Calculated results with some random noise added

formula & symmetry & case & method & remark & result \\
\hline
monoclinic HfO2 & - & substitutional Sn on the Hf sublattice beside In on the Hf site & approximate HSE06 & - & complex binding energy for total charge -1 0.27 eV \\
h-BN & P63/mmc & Be on the B site paired with Mg on the B site & approximate HSE06 & Be_B–Mg_B(-1) has rearranged away from the named sites & reaction energy gain for Be_B(-1) + Mg_B(0) → Be_B–Mg_B(-1) 1 eV \\
3C-SiC & - & Al on Si's site next to B on Si's site & approximate HSE06 & Al_Si(0) may not be converged & association energy for Al_Si(0) + B_Si(0) → Al_Si–B_Si(0) 0.09 eV \\
β-Ga2O3 & - & nearest-neighbor pair of a Ti_Ga substitution and substitutional indium on the gallium sublattice & approximate HSE06 & - & binding energy (positive if they attract) (Fermi level at the conduction band's bottom) 0.2 eV \\
α-Al2O3 & R-3c & Y_Al substitutional defect paired with Zn occupying one Al site at nearest-neighbour distance & approximate HSE06 & - & fixed-charge binding energy (q = +2) 0.01 eV \\
2H-WSe2 & P63/mmc & Cl on the Se site next to N in place of one Se atom & approximate HSE06 & - & binding energy evaluated at the valence band's top 0.75 eV \\
hexagonal La2O3 & P-3m1 & complex of Al on the La sublattice and the Sr-on-La substitution at nearest-neighbour separation & approximate HSE06 & - & binding energy for Al_La(+1) + Sr_La(-1) → Al_La–Sr_La(0) 0.22 eV \\
wurtzite GaN & P63mc & P_N-S_N pair & approximate HSE06 & - & neutral-state association energy -0.1 eV \\
SiGe, ordered as zinc blende (the real alloy is random) & - & Ga on Si's site next to P on Ge's site & approximate HSE06 & - & binding energy (positive if they attract) (Fermi level at the conduction band's bottom) 0.2 eV \\
wurtzite ZnO & P63mc & Ag on the Zn site paired with N in place of one O atom & approximate HSE06 & - & neutral binding energy 1.37 eV \\
diamond cubic Si & Fd-3m & 1NN complex of the As_Si substitutional defect with the Zn_Si substitutional defect & approximate HSE06 & - & binding energy (positive if they attract) (As_Si(+1) + Zn_Si(0) → As_Si–Zn_Si(+1)) 0.36 eV \\